Estimated by a model fitted to DFT

| crystal | space group | case | theory | remark | trap level E_t − E_v (0/-) [eV] |
|---|---|---|---|---|---|
| α-quartz SiO2 | P3221 | pair made of an O self-interstitial and an interstitial Na atom | estimated HSE | shallow levels aren't counted | 3.26 |